Compound  Symmetry  Functional  Resistivity times mean free path along best axis [×10⁻¹⁶ Ω m²]
Lu3PdAg2In3  Amm2  ML-DFT (r2SCAN)  10